Throughout this document, values are a machine-learned model's estimates of what the named functional would produce, not calculations or measurements. Some random noise has been added.

For reference, the surrogate r2SCAN+rVV10 separation energy per unit area (after relaxation, impurity kept on the side that minimizes the energy) for the V(110)/fluorite-type PbF2(111) stack with Cr at 10.0 atoms per nm² between the layers (remark: this method failed a lab check: a work of adhesion's change between two substrates) is 1.80 J/m².
With the surrogate r2SCAN functional, the interfacial segregation energy (energy at the preferred interface site, taking the semiconductor interior as zero) for a substitutional P atom at an interface site in the W (bcc)/Ge(001) stack (remark: an idealized interface) works out to -1.86 eV.
The interfacial work of separation (both surfaces relaxed, impurity retained by the one that binds it more strongly) that surrogate r2SCAN+rVV10 assigns to CuAu(101) in contact with TaSi2(11-21) (C40 structure) across an interface containing F at an areal density of 10.4 nm^-2 (remark: this method has passed no lab check, and failed one on pairs that react) is 0.6 J/m².
According to surrogate r2SCAN, the best-site segregation energy for a single In atom replacing Ge at the interface of IrGe (MnP type) on Ge(110) (remark: an idealized interface) equals -1.0 eV.
Using surrogate r2SCAN, we find that the interface segregation energy (lowest-energy interface site minus semiconductor bulk site) for the In_Si substitutional defect at the interface that Si(110) forms with Ni3Ge (remark: an idealized interface) is about -1.0 eV.
For the relaxed work of separation (impurity left on the energetically preferred surface) of Mo(110) on rock salt-type ZrN(110) with 1.1e15 F atoms per square centimetre between them (remark: not checked against measurements), surrogate r2SCAN yields 0.4 J/m².
Method: surrogate r2SCAN+rVV10; property: work of separation; structure: a film of Ag(111) on N-ended Ta2N(11-21) (ε-Fe2N structure) with 8.8 P atoms per square nanometre at the interface (remark: this method has passed no lab check, and failed one on pairs that react); value: 1.1 J/m².
This section concerns the nearest-neighbour configuration of one Bi atom in place of a host Ge atom and Ru on the Si sublattice in SiGe (F-43m), whose defect-pair binding energy (all species neutral, positive for attraction) in surrogate HSE06 is 1.3 eV.
Evaluating the segregation energy (dopant energy at the best interface site minus that inside the semiconductor) for the Pt_i defect sitting between the RhGa (relaxed from COD 1540930) film and the Si(001) surface (remark: an idealized interface) with surrogate r2SCAN gives -2.4 eV.
Based on surrogate r2SCAN+rVV10, the work of adhesion (energy per area to part the interface into relaxed surfaces, leaving the impurity where the energy is lower) for the interface between Pb(001) and TaN-ended TaN(11-21) (ε-TaN structure) containing 13.3 atoms of Cl per square nanometre (remark: this method has passed no lab check, and failed one on pairs that react) is estimated at about 1.8 J/m².
System: the nearest-neighbour pair of an interstitial Ru atom and one H atom in place of a host O atom in θ-Al2O3; functional: surrogate HSE06; complex binding energy (sum of the two neutral formation energies minus that of the neutral pair): 4.0 eV.
